Machine-learning estimates for possibly hypothetical materials:

ML-HSE06 + SOC run on MgZnO (Mg fraction 0.125)/AlGaN (Al fraction 0.4375) heterojunction, (0001) orientation, at the in-plane lattice constant of Al0.1875Ga0.8125N (remark: this method failed a lab check) finished: electron barrier from the first layer into the second = 0.7 eV
ML-HSE06 + SOC run on SiGe (Ge fraction 0.71875)/Ge heterojunction, (001) orientation, at the in-plane lattice constant of Si0.75Ge0.25 (remark: this method failed a lab check) finished: electron barrier from the first layer into the second = 0.1 eV
ML-HSE06 + SOC run on In0.6875Al0.3125As0.6875P0.3125/In0.375Al0.25Ga0.375P0.75Sb0.25 heterojunction, (001) orientation, at the in-plane lattice constant of InP (remark: this method failed a lab check) finished: electron barrier from the first layer into the second = 0.3 eV
ML-HSE06 + SOC run on Si0.875Ge0.0625Sn0.0625/Ge heterojunction, (001) orientation, at the in-plane lattice constant of Si0.59Ge0.41 (remark: this method failed a lab check) finished: electron barrier from the first layer into the second = 0.5 eV
ML-HSE06 + SOC run on GaSb/Zn0.5Cd0.5S0.125Se0.4375Te0.4375 heterojunction, (001) orientation, at the in-plane lattice constant of GaSb (remark: this method failed a lab check) finished: electron barrier from the first layer into the second = -0.2 eV
ML-HSE06 + SOC run on AlSb/Al0.8125Ga0.1875As0.125Sb0.875 heterojunction, (001) orientation, at the in-plane lattice constant of GaSb (remark: this method failed a lab check) finished: electron barrier from the first layer into the second = 0.0 eV
ML-HSE06 + SOC run on HgMgSe (Hg fraction 0.6875)/In0.4375Al0.1875Ga0.375As0.4375Sb0.5625 heterojunction, (001) orientation, at the in-plane lattice constant of GaSb (remark: this method failed a lab check) finished: electron barrier from the first layer into the second = 0.7 eV
ML-HSE06 + SOC run on GaAsSb (Sb fraction 0.6875)/Hg0.3125Zn0.6875S0.5Se0.125Te0.375 heterojunction, (001) orientation, at the in-plane lattice constant of In0.25Al0.75As (remark: this method failed a lab check) finished: electron barrier from the first layer into the second = -0.4 eV
ML-HSE06 + SOC run on Si0.3125Ge0.6875/Si0.375Ge0.625 on Si0.75Ge0.25(001) (remark: this method failed a lab check) finished: electron barrier from the first layer into the second = 0.0 eV
ML-HSE06 + SOC run on ZnSTe (Te fraction 0.5625)/AlGaAs (Al fraction 0.0625) heterojunction, (001) orientation, at the in-plane lattice constant of GaAs (remark: this method failed a lab check) finished: electron barrier from the first layer into the second = -0.4 eV
ML-HSE06 + SOC run on CdTe/AlSb on GaSb(001) (remark: this method failed a lab check) finished: electron barrier from the first layer into the second = 0.5 eV
ML-HSE06 + SOC run on SiGe (Ge fraction 0.71875)/Ge heterojunction, (110) orientation, at the in-plane lattice constant of Si (remark: this method failed a lab check) finished: electron barrier from the first layer into the second = 0.0 eV